Ti2Mg2BaO7 [Imm2] | ML-r²SCAN | density of states effective mass for electrons: 4.1 m_e
CsAuBr2Cl2 [C2/c] | ML-r2SCAN+rVV10 | density of states effective mass for electrons: 4.5 m_e
C6H10Br2Cl2CuN8 [P2_1/c] | ML-r2SCAN+rVV10 | density of states effective mass for electrons: 10.5 m_e
RuLa6Br10 [P-1] | ML-r2SCAN+rVV10 | density of states effective mass for electrons: 7.0 m_e